ML estimates (not simulated directly)

We ran ML-r2SCAN meta-GGA on K<sub>2</sub>Mn<sub>2</sub>O<sub>16</sub>S<sub>3</sub>Se [P-1, no. 2] and found that its electronic permittivity is 3.08.
We ran ML-r2SCAN+rVV10 on Pmmn Cu3Ge(100) on P42/n Nb3Si(120) (remark: this method failed a lab check) and found that its work of separation is 3.43 J/m².
When Br<sub>6</sub>Fr<sub>2</sub>GdNa [Cmmm, no. 65] is calculated with ML-r2SCAN+rVV10, the formation energy is -2.08 eV/atom.
When Li2Co(SO4)2 [P21/c] is calculated with ML-r2SCAN meta-GGA, the shear modulus is 31.1 GPa.
When a-SiO<sub>2</sub>/a-HfO<sub>2</sub> (B oxide layer, 10.9×10¹⁴ cations cm⁻²) is calculated with ML-r2SCAN meta-GGA (remark: a learned potential made the glass; this method failed a lab check; the HfO2 is largely crystalline), the threshold shift is -0.140 V.
We ran ML-r2SCAN meta-GGA on the (0001) surface of B<sub>15</sub>C<sub>3</sub>N<sub>12</sub>NaSr [P-3, no. 147] and found that its ionization potential is 2.43 eV.
When Al<sub>18</sub>Ca<sub>2</sub>Co<sub>3</sub>Cu<sub>3</sub>Y<sub>2</sub> [P3m1, no. 156] is calculated with ML-r2SCAN meta-GGA, the plasma frequency is 2.89 eV.
We ran ML-r2SCAN meta-GGA on Al<sub>4</sub>Hf<sub>4</sub>Pt [C2/m, no. 12] and found that its shear modulus is 81 GPa.
When CsFe<sub>2</sub>O<sub>4</sub> [P6<sub>3</sub>22, no. 182] is calculated with ML-r2SCAN+U, the electron effective mass is 10.8 m_e.
We ran ML-BEEF-vdW, on RPBE's structures on the (11-20) surface of As<sub>2</sub>Si<sub>2</sub>Zr<sub>5</sub> [R3m, no. 160] and found that its adsorption energy of H by BEEF-vdW is -0.96 eV.
When B<sub>2</sub>O<sub>4</sub>Zn [I4/m, no. 87] is calculated with ML-r2SCAN meta-GGA, the static dielectric constant is 8.8.
When Ba<sub>5</sub>Cd<sub>2</sub>Fe<sub>8</sub>RuZn<sub>3</sub> [P1, no. 1] is calculated with ML-r2SCAN meta-GGA, the plasma frequency is 1.65 eV.